* amorphous Si24As9S26Se41: ML-r²SCAN+rVV10 (remark: a learned potential made the glass) Young's modulus 12.2 GPa
* Mg/Si-doped HfO₂ glass (15 cation % Mg and 8 cation % Si): ML-r²SCAN+rVV10 (remark: a learned potential made the glass) Young's modulus 142 GPa
* amorphous La75Al14Ni6Hf5 oxide: ML-r²SCAN+rVV10 (remark: a learned potential made the glass) Young's modulus 85 GPa
* Hf₃₁.₄Y₃.₁O₆₁.₆N₃.₉ glass: ML-r²SCAN+rVV10 (remark: a learned potential made the glass) Young's modulus 151 GPa
* Sc-doped ZrO₂ glass (6 cation % Sc): ML-r²SCAN+rVV10 (remark: a learned potential made the glass) Young's modulus 141 GPa
* Al-La-Zn-Si-O glass (cation ratio Al:La:Zn:Si = 37:23:24:16): ML-r²SCAN+rVV10 (remark: a learned potential made the glass) Young's modulus 93 GPa
* germanium-silicon-selenium glass (27 at.% Ge, 24 at.% Si and 49 at.% Se): ML-r²SCAN+rVV10 (remark: a learned potential made the glass) Young's modulus 29.1 GPa
* (Sn₀.₉Ge₀.₁)O₂ glass: ML-r²SCAN+rVV10 (remark: a learned potential made the glass) Young's modulus 121 GPa
* In-Ti-W-O glass (cation ratio In:Ti:W = 54:30:16): ML-r²SCAN+rVV10 (remark: a learned potential made the glass) Young's modulus 96 GPa
* Y-Ge-Zr-O glass (cation ratio Y:Ge:Zr = 49:35:16): ML-r²SCAN+rVV10 (remark: a learned potential made the glass) Young's modulus 106 GPa
* amorphous Hf80K20 oxynitride with 82% N: ML-r²SCAN+rVV10 (remark: a learned potential made the glass) Young's modulus 123 GPa
* amorphous K43Ga36Y21 oxide: ML-r²SCAN+rVV10 (remark: a learned potential made the glass) Young's modulus 54 GPa
* glassy copper-tantalum (51 at.% Cu and 49 at.% Ta): ML-r2SCAN (remark: a learned potential made the glass; the modulus is about 15% above a fully relaxed glass's) Young's modulus 122 GPa
* glassy iron-niobium-tantalum-boron (63 at.% Fe, 9 at.% Nb, 4 at.% Ta and 24 at.% B): ML-r2SCAN (remark: a learned potential made the glass; the modulus is about 15% above a fully relaxed glass's) Young's modulus 182 GPa
* glassy molybdenum-barium-titanium (45 at.% Mo, 43 at.% Ba and 12 at.% Ti): ML-r2SCAN (remark: a learned potential made the glass; the modulus is about 15% above a fully relaxed glass's) Young's modulus 24.6 GPa
* amorphous Ge33Si24Te43: ML-r²SCAN+rVV10 (remark: a learned potential made the glass) Young's modulus 35.2 GPa
* bismuth-arsenic-selenium glass (7 at.% Bi, 24 at.% As and 69 at.% Se): ML-r²SCAN+rVV10 (remark: a learned potential made the glass) Young's modulus 15.0 GPa
* amorphous Al54Hf35Ta11 oxide: ML-r²SCAN+rVV10 (remark: a learned potential made the glass) Young's modulus 148 GPa
* cobalt-hafnium-silicon-nitrogen glass (51 at.% Co, 12 at.% Hf, 13 at.% Si and 24 at.% N): ML-r2SCAN (remark: a learned potential made the glass; the modulus is about 15% above a fully relaxed glass's) Young's modulus 170 GPa
* tungsten-silicon-hydrogen glass (8 at.% W, 59 at.% Si and 33 at.% H, 2.323 g/cm3): ML-r²SCAN+rVV10 (remark: a learned potential made the glass) Young's modulus 107 GPa
* Si₃₂.₆B₆.₂O₃₄.₂N₂₆.₉ glass: ML-r²SCAN+rVV10 (remark: a learned potential made the glass) Young's modulus 131 GPa
* amorphous Si45Ta43Zr12 oxide: ML-r²SCAN+rVV10 (remark: a learned potential made the glass) Young's modulus 75 GPa
* amorphous Fe75Zr10B15: ML-r2SCAN (remark: a learned potential made the glass; the modulus is about 15% above a fully relaxed glass's) Young's modulus 145 GPa
* SiB₇.₀₉₁N glass (2.272 g/cm3): ML-r²SCAN+rVV10 (remark: a learned potential made the glass) Young's modulus 237 GPa
* Mg/La-doped HfO₂ glass (11 cation % Mg and 8 cation % La): ML-r²SCAN+rVV10 (remark: a learned potential made the glass) Young's modulus 140 GPa
* amorphous C69Si19N12 at 2.851 g/cm³: ML-r²SCAN+rVV10 (remark: a learned potential made the glass) Young's modulus 320 GPa
* Hf-Sr-Zr-Ge-O glass (cation ratio Hf:Sr:Zr:Ge = 57:22:18:3): ML-r²SCAN+rVV10 (remark: a learned potential made the glass) Young's modulus 113 GPa
* Al-Si-Zr-O glass (cation ratio Al:Si:Zr = 74:19:7): ML-r²SCAN+rVV10 (remark: a learned potential made the glass) Young's modulus 135 GPa
* Si₀.₁₆₇B₀.₃₇₅C₀.₄₅₈:H glass (28 at.% H, 1.457 g/cm3): ML-r²SCAN+rVV10 (remark: a learned potential made the glass) Young's modulus 69 GPa
* amorphous Ti44Zn38Sn18 oxide: ML-r²SCAN+rVV10 (remark: a learned potential made the glass) Young's modulus 113 GPa
* glassy nickel-iron-chromium (83 at.% Ni, 11 at.% Fe and 6 at.% Cr): ML-r2SCAN (remark: a learned potential made the glass; the modulus is about 15% above a fully relaxed glass's) Young's modulus 133 GPa
* amorphous Ni78P16Zr6: ML-r2SCAN (remark: a learned potential made the glass; the modulus is about 15% above a fully relaxed glass's) Young's modulus 122 GPa